Surrogate-model predictions

Crystal	Symmetry	Case	Method	Migration barrier [eV]
ZrO2	P42/nmc	Ti migration by the interstitial mechanism, tetragonal, charge 0	surrogate r2SCAN	1.8
SiGe	F-43m	Se migration by the interstitial mechanism, ordered zinc-blende, charge 0	surrogate r2SCAN	1.4
wurtzite AlN	P6_3mc, No. 186	vacancy-assisted diffusion of substitutional oxygen on nitrogen sites, charge state 0	ML-predicted r2SCAN	4.84
orthorhombic Si2N2O	Cmc2_1, No. 36	copper interstitial migration, charge state +2	estimated r2SCAN	0.39
BAs	F-43m	Ru migration by the interstitial mechanism, zinc-blende, charge +2	estimated HSE06	2.7
zircon-type HfSiO4	I4_1/amd, No. 141	manganese interstitial migration, charge state +1	ML-r2SCAN	0.51
zinc-blende InP	F-43m, No. 216	gold interstitial migration, charge state +1	surrogate r2SCAN	0.67
ordered zinc-blende InGaAs2	P-4m2, No. 115	aluminum interstitial migration, charge state +1	surrogate HSE06	0.92